Rough figures, taken from calculations and perturbed at random

{"compound": "rutile GeO2", "system": "vacancy-mediated F diffusion on the O sublattice, charge state +1", "method": "approximate r²SCAN", "migration barrier for 3D diffusion [eV]": 3.89}
{"compound": "wurtzite ZnO", "system": "Al interstitial migration, charge state +3", "method": "approximate HSE", "remark": "In r2SCAN a form with the displaced host atom further from the guest, or the host further rearranged, lies up to 0.3 eV below the lowest compact form", "migration energy for two-dimensional diffusion in the (0 0 1) plane [eV]": 1.28}